Estimated by a model fitted to DFT

compound & method & remark & W$_{sep}$ [J/m2] \\
\hline
Mo(110) on Si-ended V3Si(111) (A15 structure) & ML-predicted r2SCAN+rVV10 & this method has passed no lab check, and failed one on pairs that react & 4.5 \\
rhombohedral NaInSe$_2$(10$\bar{1}$1) on top of tetragonal TeO$_2$(100) & ML-predicted r2SCAN+rVV10 & - & 0.6 \\